Surrogate-model predictions

formula; space group; system; functional; result
diamond-cubic Ge; Fd-3m; interstitial H next to interstitial Li; ML-predicted HSE06; binding energy E_b for (H_i–Li_i)× formed from H_i′ + Li_i• (positive if bound) 0.92 eV
sapphire (alumina); -; Ti_Al–Nb_Al complex; ML-estimated HSE06; binding energy E_b for p-type limit, E_F = E_v (positive if bound) -0.76 eV